ML estimates for possibly hypothetical materials (not simulated directly)

Formula & Space group & Method & k-linear conduction-band spin-splitting coefficient [eV Å] \\
\hline
triclinic potassium ditellurite & P1 & ML-r2SCAN + spin-orbit coupling & 0.239 \\